Estimated by a model fitted to DFT

Crystal	Space group	Case	Method	Remark	Result
α-quartz GeO2	P3121	B on Ge's site next to F on O's site	surrogate HSE06	-	E$_{b}$ for ($\mathrm{B_{Ge}}$–$\mathrm{F_{O}}$)$^{+1}$ formed from $\mathrm{B_{Ge}}^{0}$ + $\mathrm{F_{O}}^{+1}$ (positive if bound) 1.05 eV
cubic indium(III) phosphide	F-43m, #216	hafnium-oxygen pair ($\mathrm{Hf_{In}}$–$\mathrm{O_{P}}$)	surrogate HSE06	-	E$_{b}$ for ($\mathrm{Hf_{In}}$–$\mathrm{O_{P}}$)$^{+1}$ formed from $\mathrm{Hf_{In}}^{+1}$ + $\mathrm{O_{P}}^{0}$ (positive if bound) 0.26 eV
zinc blende gallium(III) phosphide	-	selenium-cobalt pair ($\mathrm{Se_{P}}$–$\mathrm{Co_{i}}$)	surrogate HSE06	-	E$_{b}$ for ($\mathrm{Se_{P}}$–$\mathrm{Co_{i}}$)$^{+2}$ formed from $\mathrm{Se_{P}}^{+1}$ + $\mathrm{Co_{i}}^{+1}$ (positive if bound) -0.43 eV
beta-silicon nitride	P6$_{3}$/m, #176	niobium-phosphorus pair ($\mathrm{Nb_{Si}}$–$\mathrm{P_{Si}}$)	ML-predicted HSE06	-	E$_{b}$ for E$_{F}$ at the CBM (positive if bound) 0.01 eV
theta-aluminum oxide	C2/m, #12	rhenium-lithium pair ($\mathrm{Re_{Al}}$–$\mathrm{Li_{i}}$)	estimated HSE06	shallow levels aren't counted	(0/-1) charge transition level below the CBM 0.24 eV
diamond (carbon)	-	calcium-tin pair ($\mathrm{Ca_{C}}$–$\mathrm{Sn_{C}}$)	estimated HSE06	-	E$_{b}$ for ($\mathrm{Ca_{C}}$–$\mathrm{Sn_{C}}$)$^{+1}$ formed from $\mathrm{Ca_{C}}^{+1}$ + $\mathrm{Sn_{C}}^{0}$ (positive if bound) 4.25 eV
Ge	Fd-3m	Cr migration by the interstitial mechanism, diamond-cubic, charge 0	ML-estimated r2SCAN	-	migration barrier 0.59 eV
rutile stannic oxide	-	cadmium-cobalt pair ($\mathrm{Cd_{Sn}}$–$\mathrm{Co_{i}}$)	ML-HSE06	shallow levels aren't counted	(+1/0) charge transition level above the VBM 1.47 eV
yttrium aluminum garnet	Ia-3d, #230	tantalum hopping between interstitial positions, garnet, 2+ charge state	ML-estimated r2SCAN	-	migration barrier 1.26 eV
h-boron nitride	-	hafnium-chlorine pair ($\mathrm{Hf_{B}}$–$\mathrm{Cl_{i}}$)	ML-HSE06	-	E$_{b}$ for ($\mathrm{Hf_{B}}$–$\mathrm{Cl_{i}}$)$^{+2}$ formed from $\mathrm{Hf_{B}}^{+1}$ + $\mathrm{Cl_{i}}^{+1}$ (positive if bound) -0.25 eV
w-aluminum nitride	-	cadmium-yttrium pair ($\mathrm{Cd_{Al}}$–$\mathrm{Y_{Al}}$)	ML-predicted HSE06	-	E$_{b}$ for ($\mathrm{Cd_{Al}}$–$\mathrm{Y_{Al}}$)$^{0}$ formed from $\mathrm{Cd_{Al}}^{0}$ + $\mathrm{Y_{Al}}^{0}$ (positive if bound) 0.08 eV
cadmium telluride	F-43m, #216	fluorine hopping between interstitial positions, zinc-blende, 1- charge state	ML-predicted HSE06	-	migration barrier 0.99 eV
monoclinic HfO2	P21/c	Mg on Hf's site next to interstitial Ni	ML-HSE06	-	E$_{b}$ for ($\mathrm{Mg_{Hf}}$–$\mathrm{Ni_{i}}$)$^{-1}$ formed from $\mathrm{Mg_{Hf}}^{-2}$ + $\mathrm{Ni_{i}}^{+1}$ (positive if bound) 1.34 eV
wurtzite gallium(III) nitride	-	phosphorus-tantalum pair ($\mathrm{P_{Ga}}$–$\mathrm{Ta_{Ga}}$)	estimated HSE06	-	E$_{b}$ for neutral pair from neutral constituents (positive if bound) 0.93 eV
cubic zinc sulphide	-	titanium-vacancy pair ($\mathrm{Ti_{Zn}}$–$\mathrm{V_{Zn}}$)	ML-HSE06	shallow levels aren't counted	(-1/-2) charge transition level below the CBM 0.35 eV
silicon	Fd-3m, #227	magnesium hopping between interstitial positions, diamond-cubic, neutral charge state	ML-r2SCAN	-	migration barrier 1.29 eV
monoclinic zirconium dioxide	-	niobium-chlorine pair ($\mathrm{Nb_{Zr}}$–$\mathrm{Cl_{i}}$)	surrogate HSE06	-	E$_{b}$ for ($\mathrm{Nb_{Zr}}$–$\mathrm{Cl_{i}}$)$^{-1}$ formed from $\mathrm{Nb_{Zr}}^{0}$ + $\mathrm{Cl_{i}}^{-1}$ (positive if bound) 0.37 eV
wurtzite ZnO	P63mc	N on O's site next to Sc on Zn's site	surrogate HSE06	-	E$_{b}$ for E$_{F}$ at the VBM (positive if bound) -1.41 eV
IGZO	P2/m, #10	potassium-lithium pair ($\mathrm{K_{In}}$–$\mathrm{Li_{Zn}}$), ordered alloy phase	surrogate HSE06	shallow levels aren't counted	(-2/-3) charge transition level above the VBM 1.66 eV
low quartz (silicon dioxide)	-	vacancy-sodium pair ($\mathrm{V_{O}}$–$\mathrm{Na_{i}}$)	estimated HSE06	shallow levels aren't counted	(+1/0) charge transition level above the VBM 6.03 eV
monoclinic gallium(III) oxide	-	tin-gallium pair ($\mathrm{Sn_{Ga}}$–$\mathrm{Ga_{i}}$)	estimated HSE06	-	E$_{b}$ for Fermi level at the host's own trapped hole's level (positive if bound) -1.18 eV
silicon carbide	P6$_{3}$mc, #186	migration of the $\mathrm{Zn_{C}}$–$\mathrm{V_{C}}$ pair, 4H, 2+ charge state	estimated r2SCAN	-	migration barrier 4.4 eV
HfZrO4	Pc	Se on O's site next to Zn on Zr's site, an ordered alloy	surrogate HSE06	-	E$_{b}$ for ($\mathrm{Se_{O}}$–$\mathrm{Zn_{Zr}}$)$^{+2}$ formed from $\mathrm{Se_{O}}^{+4}$ + $\mathrm{Zn_{Zr}}^{-2}$ (positive if bound) 3.47 eV
ZB gallium(III) arsenide	-	arsenic-barium pair ($\mathrm{As_{Ga}}$–$\mathrm{Ba_{Ga}}$)	ML-predicted HSE06	-	E$_{b}$ for ($\mathrm{As_{Ga}}$–$\mathrm{Ba_{Ga}}$)$^{-1}$ formed from $\mathrm{As_{Ga}}^{0}$ + $\mathrm{Ba_{Ga}}^{-1}$ (positive if bound) 0.37 eV
rhombohedral LAO	-	sodium-sodium pair ($\mathrm{Na_{Al}}$–$\mathrm{Na_{La}}$)	surrogate HSE06	-	E$_{b}$ for E$_{F}$ at the VBM (positive if bound) 1.01 eV
2H-MoS2	P63/mmc	Mn on Mo's site next to interstitial Li	ML-estimated HSE06	-	E$_{b}$ for neutral pair from neutral constituents (positive if bound) 1.08 eV
boron arsenide	F-43m, #216	molybdenum hopping between interstitial positions, zinc-blende, 2+ charge state	surrogate HSE06	-	migration barrier 2.54 eV
ZnTe	F-43m	Ti migration by the interstitial mechanism, zinc-blende, charge +3	estimated r2SCAN	-	migration barrier 1.42 eV
yttria	Ia-3, #206	hafnium hopping between interstitial positions, bixbyite, 2+ charge state	ML-estimated r2SCAN	-	migration barrier 2.01 eV
2H-WS2	P63/mmc	La on W's site next to interstitial vanadium (V, which isn't a vacancy)	estimated HSE06	-	E$_{b}$ for E$_{F}$ at the VBM (positive if bound) 1.01 eV
tetragonal STO	-	magnesium-sulfur pair ($\mathrm{Mg_{Ti}}$–$\mathrm{S_{O}}$)	ML-predicted HSE06	shallow levels aren't counted	(0/-2) charge transition level above the VBM 1.7 eV